Crystal & Symmetry & Functional & Remark & Result \\
\hline
silver chloride (100) on a beryllium telluride (110) substrate & - & ML-r2SCAN+rVV10 & this method failed a lab check & work of separation 0.66 J/m2 \\
Cu$_2$InCr$_{10}$Be$_2$Se$_{20}$ & P$\bar{6}$m2 & ML-DFT-r2SCAN & without LO-TO splitting & highest optical phonon frequency at Γ 432 1/cm \\
Mg3Zr9C2Ta10 & Cmmm & ML-DFT-r2SCAN & - & bulk modulus K 117 GPa \\
arsenic(0001) contact to 1L bismuth oxybromide & - & ML-r2SCAN+rVV10 with HSE06 band edges & this method failed a lab check & Schottky barrier height for electrons -0.14 eV \\